Estimated by a model fitted to DFT

Pm-3m VIr3(100) on P63/mmc V2AlC(0001) by ML-predicted r2SCAN+rVV10 => work of separation 6.34 J/m^2
Ta4AlC3 (0001)/TiSe2 (0001) by ML-predicted r2SCAN+rVV10 => work of separation 2.11 J/m^2